Learned estimates of DFT results for real and hypothetical materials (not first-principles results).

1. ZrTi2O6 (P1): ML-r2SCAN+U predicted E_g 3.3 eV